Estimated by a model fitted to DFT

When a nearest-neighbor pair of a Fe atom at an interstitial site and Mg on the Hf site in ferroelectric orthorhombic HfO2 is calculated with ML-predicted HSE06 (remark: shallow levels aren't counted), the 0/-1 transition level relative to the CBM (downward) is 2.88 eV.

We ran ML-estimated HSE06 on the nearest-neighbour pair of B occupying one Si site and the Y_Si substitutional defect in α-quartz SiO2 (remark: shallow levels aren't counted) and found that its E_C − ε(+1/0) is 6.72 eV.

When Cu at an interstitial site next to the Ga_O substitutional defect in bixbyite In2O3 (Ia-3) is calculated with ML-estimated HSE06 (remark: shallow levels aren't counted), the +4/+2 transition level relative to the CBM (downward) is 1.13 eV.

When substitutional Mo on the W sublattice paired with a C_i interstitial in 2H-WS2 (P63/mmc) is calculated with ML-estimated HSE06 (remark: shallow levels aren't counted), the energy of the +2/+1 transition below the conduction band bottom is 1.15 eV.

We ran ML-HSE06 on the 1NN complex of an extra Fe atom between lattice sites with Ge at a site normally held by Hf in HfZrO4 (Pc) (an ordered alloy) (remark: shallow levels aren't counted) and found that its transition level below conduction band (+2/+1) is 2.9 eV.

We ran surrogate HSE06 on Ga at an interstitial site and interstitial Be on neighbouring sites in alpha-GaN (remark: shallow levels aren't counted) and found that its +2/+1 level below the conduction band minimum is 0.61 eV.

When a Mg_Zr substitution next to Nb replacing a Zr atom in monoclinic ZrO2 is calculated with ML-predicted HSE06 (remark: shallow levels aren't counted), the energy of the -2/-3 transition below the conduction band bottom is 0.37 eV.

We ran ML-estimated HSE06 on In on W's site next to Mo on W's site in 2H-WSe2 (P63/mmc) (remark: shallow levels aren't counted) and found that its transition level below conduction band (0/-1) is 1.2 eV.

When a nearest-neighbor pair of Mo on the Ga site and Cd in place of one Ga atom in β-Ga2O3 is calculated with estimated HSE06 (remark: shallow levels aren't counted), the distance of the 0/-1 level below the conduction band is 0.59 eV.

When Ag on Zn's site next to Sn on Ga's site in InGaZnO4 (P2/m) (an ordered alloy) is calculated with surrogate HSE06 (remark: shallow levels aren't counted), the distance of the +1/0 level below the conduction band is 2.36 eV.

When Ga at a site normally held by N next to the Li_Al substitutional defect in 2H-AlN is calculated with ML-estimated HSE06 (remark: shallow levels aren't counted), the CBM-referenced depth of ε(+3/+2) is 4.24 eV.

When S at a Si site paired with a Ti atom occupying a Si site in 4H-SiC is calculated with surrogate HSE06 (remark: shallow levels aren't counted), the transition level below conduction band (+2/+1) is 1.4 eV.

When interstitial H next to interstitial Ni in diamond is calculated with ML-predicted HSE06 (remark: shallow levels aren't counted), the charge transition level (0/-1) below the conduction band minimum is 1.27 eV.

When zirconium in place of one aluminum atom paired with a copper interstitial in alpha-Al2O3 (R-3c) is calculated with ML-HSE06 (remark: shallow levels aren't counted), the transition level below conduction band (+2/+1) is 2.69 eV.

We ran ML-HSE06 on C in place of one O atom next to S at an O site in rutile TiO2 (remark: shallow levels aren't counted) and found that its ε(+6/+4) measured down from the conduction band edge is 1.21 eV.

When the Sn_Hf-V_Hf pair in zircon-type HfSiO4 is calculated with ML-estimated HSE06 (remark: shallow levels aren't counted), the CBM-referenced depth of ε(-2/-4) is 5.08 eV.

When a vacant Ga site with As occupying one Ga site as its nearest neighbour in zinc-blende GaAs is calculated with ML-HSE06 (remark: shallow levels aren't counted), the depth of the 0/-1 level below the CBM is 0.97 eV.

We ran ML-predicted HSE06 on the nearest-neighbour pair of the V_S defect and the Sc_Mo substitutional defect in molybdenite (MoS2) (P63/mmc) (remark: shallow levels aren't counted) and found that its ε(0/-1) measured down from the conduction band edge is 1.37 eV.

When the first-neighbour pair formed by one Cd atom in place of a host Zn atom and Mo occupying one Zn site in wurtzite ZnO (P63mc) is calculated with ML-HSE06 (remark: shallow levels aren't counted), the +3/+2 transition level relative to the CBM (downward) is 1.71 eV.

We ran ML-HSE06 on tin at a silicon site beside a fluorine atom occupying a nitrogen site in orthorhombic Si2N2O (remark: shallow levels aren't counted) and found that its 0/-2 level below the conduction band minimum is 1.69 eV.

We ran ML-predicted HSE06 on the complex formed by an oxygen interstitial defect and a vanadium interstitial defect in zinc-blende SiGe (atomically ordered alloy) (remark: shallow levels aren't counted) and found that its (+/2+) level's depth below the conduction band minimum is 0.94 eV.

When substitutional N on the O sublattice beside Mg replacing a Sn atom in rutile SnO2 is calculated with surrogate HSE06 (remark: shallow levels aren't counted), the depth of the +3/+2 level below the CBM is 1.61 eV.

We ran estimated HSE06 on the Co interstitial in the first coordination shell of substitutional Fe on the La site in rhombohedral LaAlO3 (remark: shallow levels aren't counted) and found that its charge transition level (+2/+1) below the conduction band minimum is 3.16 eV.

When the nearest-neighbour configuration of substitutional La on the Zn site and a single C atom replacing S in zinc-blende ZnS (F-43m) is calculated with surrogate HSE06 (remark: shallow levels aren't counted), the charge transition level (+1/0) below the conduction band minimum is 2.71 eV.